These calculated values have been blurred a little, so none is exact.

Approximate PBE0 puts the charge-state transition level (0/+) referenced to the VBM for oxygen-site nitrogen in β-gallium sesquioxide at about 1.61 eV.
Entry for Si on La's site next to interstitial O in hexagonal La2O3 (P-3m1) (remark: the host may rearrange around Si_La–O_i(-3)): approximate HSE06 hybrid DFT charge-state transition level (3-/-) referenced to the VBM = 4.43 eV.
Approximate HSE06 hybrid DFT charge-state transition level (-/+) referenced to the VBM for a silicon-site vacancy neighboring hydrogen at an interstitial site in sinoite (disilicon dinitride oxide) (remark: the host may rearrange around v_Si–H_i(+1); the host may rearrange around v_Si–H_i(-1)): about 2.1 eV.
Turning to an oxygen-site vacancy neighboring hydrogen at an interstitial site in m-hafnium(IV) oxide (remark: the atom fills the vacancy), the approximate HSE06 hybrid DFT charge-state transition level (+/3+) referenced to the VBM amounts to about 2.38 eV.
